Surrogate-model predictions for materials that may not exist (not calculations).

When BaPd₄SbP₂ (P4/mmm) is calculated with ML-DFT-r2SCAN, the ε″ (interband, 1.25 eV) is 18.
We ran ML-DFT-r2SCAN on Ba₄Zn₃AgSn₄ (P6₃/mmc) and found that its ε″ (interband, 1.25 eV) is 21.
We ran ML-DFT-r2SCAN on Ca2TaAlSi8 (P6/mmm) and found that its ε″ (interband, 1.25 eV) is 27.
We ran ML-DFT-r2SCAN on Y₆Pd₂Sc (Immm) and found that its ε″ (interband, 1.25 eV) is 29.
When BaAu6B4 (P6/mmm) is calculated with ML-DFT-r2SCAN, the ε″ (interband, 1.25 eV) is 17.
We ran ML-DFT-r2SCAN on ScPd₆Au₅ (Immm) and found that its ε″ (interband, 1.25 eV) is 29.
We ran ML-DFT-r2SCAN on Tb2Ni3Sn5 (Ibam) and found that its ε″ (interband, 1.25 eV) is 28.
When Ca₂Cu₂Al₁₅ (Ama2) is calculated with ML-DFT-r2SCAN, the ε″ (interband, 1.25 eV) is 60.
When Sc₂RuB₆ (Pbam) is calculated with ML-DFT-r2SCAN, the ε″ (interband, 1.25 eV) is 16.
We ran ML-DFT-r2SCAN on NbPd₉P₂ (R3) and found that its ε″ (interband, 1.25 eV) is 33.
We ran ML-DFT-r2SCAN on La₃CoSn₂ (Pnma) and found that its ε″ (interband, 1.25 eV) is 22.
When Cu₈Ni₃Sn₄BS₁₆ (P2) is calculated with ML-DFT-r2SCAN, the ε″ (interband, 1.25 eV) is 7.
We ran ML-DFT-r2SCAN on CaRu₂Ge (Cmcm) and found that its ε″ (interband, 1.25 eV) is 26.
When ScMg₂In₃ (P1̄) is calculated with ML-DFT-r2SCAN, the ε″ (interband, 1.25 eV) is 42.
We ran ML-DFT-r2SCAN on Ti₆NbIr₅ (Immm) and found that its ε″ (interband, 1.25 eV) is 40.
We ran ML-DFT-r2SCAN on LaZn₃AgPd₈ (Cmm2) and found that its ε″ (interband, 1.25 eV) is 30.
We ran ML-DFT-r2SCAN on Ca2Mn18CuAg3 (P-1) and found that its ε″ (interband, 1.25 eV) is 30.
When Hf₃CP (Cmcm) is calculated with ML-DFT-r2SCAN, the ε″ (interband, 1.25 eV) is 24.
When LaUIn₄ (F4̄3m) is calculated with ML-DFT-r2SCAN, the ε″ (interband, 1.25 eV) is 37.
When ScAl₃Ga (I4₁md) is calculated with ML-DFT-r2SCAN, the ε″ (interband, 1.25 eV) is 42.
We ran ML-DFT-r2SCAN on Zr2PdGe2 (I4/m) and found that its ε″ (interband, 1.25 eV) is 25.
We ran ML-DFT-r2SCAN on BaMgPt₂Ga₄ (C2) and found that its ε″ (interband, 1.25 eV) is 31.
When Fe₃Nb₂W₃ (Immm) is calculated with ML-DFT-r2SCAN, the ε″ (interband, 1.25 eV) is 42.
When IrPt₂Ga₈ (Immm) is calculated with ML-DFT-r2SCAN, the ε″ (interband, 1.25 eV) is 29.
When Ti₃Sc₂Pt (P4/mmm) is calculated with ML-DFT-r2SCAN, the ε″ (interband, 1.25 eV) is 34.
When Sc₅ZnAu₄ (P3̄1m) is calculated with ML-DFT-r2SCAN, the ε″ (interband, 1.25 eV) is 9.
When NiPd₂Pt₃Au₆ (Cmmm) is calculated with ML-DFT-r2SCAN, the ε″ (interband, 1.25 eV) is 32.
We ran ML-DFT-r2SCAN on Ba2Ag7In (P-4m2) and found that its ε″ (interband, 1.25 eV) is 27.
We ran ML-DFT-r2SCAN on Ti12Cu3Ru9Rh8 (Pmmm) and found that its ε″ (interband, 1.25 eV) is 31.
We ran ML-DFT-r2SCAN on LaCo₂Ge₂ (I4/mmm) and found that its ε″ (interband, 1.25 eV) is 17.
We ran ML-DFT-r2SCAN on HfFePd₄ (C2/m) and found that its ε″ (interband, 1.25 eV) is 26.
We ran ML-DFT-r2SCAN on Nb₂Mo₂C₃ (I4/mmm) and found that its ε″ (interband, 1.25 eV) is 35.